Task: estimate the ML-r²SCAN+U shifted to the HSE06 gap result for K3MoO5 (space group P-3m1).
Answer: η$_{max}$ of an ideal 0.5 μm thick solar cell (direct transitions only) 0.1 %

Task: estimate the ML-r²SCAN+rVV10 result for tungsten difluoride dioxide (WO$_2$F$_2$) (space group Cc).
Answer: density-of-states mass of conduction electrons 2.34 m_0

Task: estimate the ML-r²SCAN result for $\mathrm{v_{Ca}}^{×}$ in CaAg$_4$Zn$_2$ (space group I4/mmm).
Answer: change in total supercell magnetisation on introducing a vacancy 0.001 μB

Task: estimate the ML-r²SCAN result for ScCoAs (space group Pnma).
Answer: Poisson's coefficient ν 0.241

Q: What does ML-r²SCAN give for W2Ir9Pt (space group P4/mmm)?
A: The C$_{44}$ is 227.4 GPa.

Task: estimate the ML-r²SCAN result for Be$_6$SiO$_8$ (space group I$\bar{4}$2m).
Answer: minimum lattice thermal conductivity 3.10 W/(m·K)

Task: estimate the ML-r²SCAN+rVV10 result for SnSb2Te4 (space group R-3m).
Answer: estimated direct gap E$_g$,dir with spin-orbit coupling included 0.13 eV

Task: estimate the ML-r²SCAN result for CaTiAu$_2$Al (space group I$\bar{4}$m2) (remark: probably metallic, and in good metals electrons carry most of the heat).
Answer: minimum lattice thermal conductivity 0.573 W/(m·K)

Task: estimate the ML-r²SCAN+rVV10 result for Pb(111) in contact with ZrSi$_2$(001) (C49 structure) (remark: this method failed a lab check).
Answer: Young–Dupré contact angle 0 deg

Task: estimate the ML-r²SCAN result for Mg$_5$Tc$_2$ (space group P6$_3$/mmc).
Answer: imaginary dielectric function ε$_2$ (interband only) at 2 eV 23.7

Task: estimate the ML-r²SCAN result for Mn$_2$FeSi$_2$ (space group Im$\bar{3}$).
Answer: P(E$_F$) -17 %

Q: What does ML-r²SCAN give for Mg3GaMn8S16 (space group R3m)?
A: The vibrational free energy at 1000 K is -329 meV per atom.

Task: estimate the ML-r²SCAN+rVV10 result for Ac$_3$Sn$_2$Te$_6$S (space group Cmmm) (remark: probably metallic, and in good metals electrons carry most of the heat).
Answer: minimum lattice thermal conductivity 0.351 W/(m·K)

Q: What does ML-r²SCAN give for Hf3Al (space group Cmcm)?
A: The minimum Drude plasma frequency over polarization directions is 2.21 eV.

Task: estimate the ML-r²SCAN shifted to the HSE06 gap result for Tl$_3$In(IO$_3$)$_6$ (space group P$\bar{1}$).
Answer: birefringence in the long-wavelength limit 0.104

Q: What does ML-r²SCAN give for CoFeBi$_2$ (space group Cmcm)?
A: The Fermi-surface rms average of v$_F$ is 4.57 ×10⁵ m/s.

Q: What does ML-r²SCAN+U give for CaFe$_3$(AsO$_4$)$_3$ (space group Imma)?
A: The estimated volume deformation potential of the band gap a$_V$ is 1.13 eV.

Task: estimate the ML-r²SCAN result for $\mathrm{v_{O}}^{×}$ in RbTi$_5$O$_4$Te$_2$ (space group P4/mmm).
Answer: change in total supercell magnetisation on introducing a vacancy 0.014 μB

Q: What does ML-r²SCAN give for CoTi$_3$S$_6$ (space group P$\bar{3}$1c)?
A: The volume is 17.0 Å^3/atom.

Task: estimate the ML-r²SCAN result for BaAgTeF (space group P1).
Answer: hole DOS effective mass 2.09 m_0

Q: What does ML-r²SCAN give for Ta$_{11}$Pt$_4$ (space group P4$_2$/mnm)?
A: The C$_{44}$ is 89.9 GPa.

Q: What does ML-HSE06 give for Ca$_6$N$_3$HBr$_2$ (space group P$\bar{3}$m1)?
A: The estimated direct gap E$_g$,dir with spin-orbit coupling included is 3.39 eV.

Task: estimate the ML-r²SCAN result for Ra2Sc2O5 (space group P-1).
Answer: ionic dielectric constant 13.8

Q: What does ML-r²SCAN give for MgTl$_{10}$Se$_{10}$S$_6$ (space group Cm)?
A: The estimated minimum direct band gap is 0.50 eV.